Machine-learning estimates, not calculations

[ML-estimated HSE06] diamond-cubic Ge in Fd-3m, hydrogen atom at an interstitial site beside an extra, interstitial carbon atom: stabilization energy of the pair in C_i(-1) + H_i(+1) → C_i–H_i(0) = 2.3 eV
[estimated HSE06] β-Ga2O3, interstitial F atom in the first coordination shell of one S atom in place of a host O atom (remark: shallow levels aren't counted): ε(+3/+1) above the valence band maximum = 1.39 eV
[ML-estimated HSE06] θ-Al2O3, substitutional N on the O site and C at a site normally held by O on neighbouring sites (remark: shallow levels aren't counted): -2/-3 transition level relative to the CBM (downward) = 1.25 eV
[ML-HSE06] wurtzite GaN in P63mc, Fe_Ga substitution next to an extra, interstitial manganese atom: energy released by the reaction Fe_Ga(-1) + Mn_i(0) → Fe_Ga–Mn_i(-1) = 0.88 eV